1. intermetallic SnAu7 in P-1, triclinic: ML-r²SCAN root mean square (RMS) electron velocity on the Fermi surface 9.9 ×10⁵ m/s